Estimates for ideal, clean interfaces

Ti(0001) bonded to TiO2-terminated SrTiO3(001) (cubic perovskite structure) | ML-estimated r2SCAN+rVV10 (remark: this method failed a lab check: a work of adhesion's change between two substrates) | work of separation: 3.26 J/m²
Ccce AuSn4(010) on I41/a BaAu2O4(100) | ML-estimated r2SCAN+rVV10 (remark: this method failed a lab check: work of separation) | work of separation: 2.09 J/m²
TaON(100) with a Ba2ZnBi2(010) overlayer | ML-estimated r2SCAN+rVV10 | work of separation: 1.07 J/m²
SrTiO3(100) with a Ba2ZrO4(001) overlayer | ML-estimated r2SCAN+rVV10 | work of separation: 1.23 J/m²
NbSi2(10-10) with a hexagonal Co(0001) overlayer | ML-estimated r2SCAN+rVV10 | work of separation: 4.11 J/m²
Pt(111) bonded to Re-terminated ReB2(0001) (rhenium diboride structure) | ML-estimated r2SCAN+rVV10 (remark: this method has passed no lab check, and failed one on pairs that react) | work of separation: 5.66 J/m²
CaGe2O5(10-1) with a HoHg(110) overlayer | ML-estimated r2SCAN+rVV10 (remark: this method failed a lab check: work of separation) | work of separation: 2.79 J/m²
perovskite CaSnO3(010) with an YPt3(100) overlayer | ML-estimated r2SCAN+rVV10 (remark: this method failed a lab check: work of separation) | work of separation: 3.57 J/m²